Properties predicted by machine learning for known or invented materials (not calculations)

When ordered Rb0.5Na0.5AlTe2 (space group P4/mcc, No. 124) is calculated with ML-r2SCAN+rVV10, the compression modulus is 23 GPa.
We ran ML-DFT (PBEsol) on PrInY2 (space group Amm2, No. 38) and found that its compression modulus is 49 GPa.
When Na3Sc2V3O12 (space group Ia-3d) is calculated with ML-r2SCAN+U, the compression modulus is 82 GPa.
When La2Y3Sn2 (space group C2/m) is calculated with ML-r2SCAN meta-GGA, the compression modulus is 48 GPa.
When Sc2Rh5Ga (space group Pbam, No. 55) is calculated with ML-r2SCAN meta-GGA, the compression modulus is 191 GPa.
We ran ML-r2SCAN meta-GGA on NaRuCl5 (space group C2/c, No. 15) and found that its compression modulus is 15 GPa.
We ran ML-r2SCAN meta-GGA on Na4Ca2O (space group P-3m1, No. 164) and found that its compression modulus is 16 GPa.
We ran ML-r2SCAN+U+rVV10 on MnCrSe3O12 (space group P-1, No. 2) and found that its compression modulus is 40 GPa.
When Mo3Al2C (space group P4132, No. 213) is calculated with ML-r2SCAN meta-GGA, the compression modulus is 232 GPa.
We ran ML-r2SCAN meta-GGA on GaFe8SnB3 (space group Pmmn, No. 59) and found that its compression modulus is 167 GPa.
We ran ML-r2SCAN meta-GGA on CsRuIr3As4 (space group Pma2, No. 28) and found that its compression modulus is 39 GPa.
We ran ML-r2SCAN+rVV10 on RbCo(CN)3 (space group I-43m, No. 217) and found that its compression modulus is 38 GPa.
When SnGaS2 (space group C2/c, No. 15) is calculated with ML-r2SCAN+rVV10, the compression modulus is 33 GPa.
We ran ML-r2SCAN+rVV10 on P6H6CdCl2N4 (space group P21/c) and found that its compression modulus is 20 GPa.
We ran ML-r2SCAN meta-GGA on Rb2Au3Tl (space group Pmma, No. 51) and found that its compression modulus is 33 GPa.
When Ti6CN5 (space group C2/m, No. 12) is calculated with ML-r2SCAN meta-GGA, the compression modulus is 289 GPa.
When KUBr5 (space group C2/c) is calculated with ML-r2SCAN+U+rVV10, the compression modulus is 14 GPa.
We ran ML-r2SCAN meta-GGA on Ba3FeSn3P6O25 (space group Pmm2, No. 25) and found that its compression modulus is 73 GPa.
We ran ML-r2SCAN meta-GGA on Sc6Nb2C3N2 (space group P3m1, No. 156) and found that its compression modulus is 137 GPa.
When Sc3Ge6SbS12 (space group P-1, No. 2) is calculated with ML-r2SCAN+rVV10, the compression modulus is 37 GPa.
When Sr2MgGa7 (space group P-4m2, No. 115) is calculated with ML-r2SCAN meta-GGA, the compression modulus is 55 GPa.
We ran ML-r2SCAN meta-GGA on Ca10O(PO4)6 (space group P42/m, No. 84) and found that its compression modulus is 89 GPa.
We ran ML-r2SCAN meta-GGA on YCo2Ga (space group Pmma, No. 51) and found that its compression modulus is 102 GPa.
When HfMnCo3Rh (space group I4/mmm, No. 139) is calculated with ML-r2SCAN meta-GGA, the compression modulus is 177 GPa.